Estimates for ideal, clean interfaces

Compound, Functional, Remark, Result
BiOCl(001) covered by Hf(0001), estimated r2SCAN+rVV10, this method failed a lab check: a work of adhesion's change between two substrates, work of separation (WoS) 1.76 J/m^2
P4/nmm LaSF(001)/Pm-3m RbGeI3(100) interface, estimated r2SCAN+rVV10, -, work of interfacial separation 0.39 J/m^2